Estimates for ideal, clean interfaces

ML-r2SCAN+rVV10 predicts that P63/mmc LiO(0001) with a Cmcm DyCl3(001) overlayer has a work of separation of 0.51 J m-2. ML-r2SCAN+rVV10 predicts that Pm-3m Pd3Sn(111) with a Pm-3m TaIr3(110) overlayer has a work of separation of 3.7 J m-2. ML-r2SCAN+rVV10 gives P63/mmc Be(0001) on F-43m InP(111)B (remark: this method failed a lab check: work of separation) a work of separation of 1.64 J m-2. ML-r2SCAN+rVV10 gives P4/nmm LaOCl(001) on Cmcm InPO4(001) a work of separation of 0.51 J m-2. ML-r2SCAN+rVV10 gives Pm-3m ScRh3(100) with a P63/mmc Mo2GaC(0001) overlayer a work of separation of 5.65 J m-2. ML-r2SCAN+rVV10 gives Pnma Ca2SiO4(100) with a Pm-3m YZn(100) overlayer (remark: this method failed a lab check: work of separation) a work of separation of 1.04 J m-2. ML-r2SCAN+rVV10 gives I4/m Ti4O5(101) on P63mc Ru7B3(0001) a work of separation of 4.97 J m-2. ML-r2SCAN+rVV10 gives Fd-3m LuIr2(100) on Pm-3m NbIr3(100) a work of separation of 5.35 J m-2.